crystal	space group	functional	modulus of rigidity [GPa]
TiPd3	I4/mmm	ML-r²SCAN	84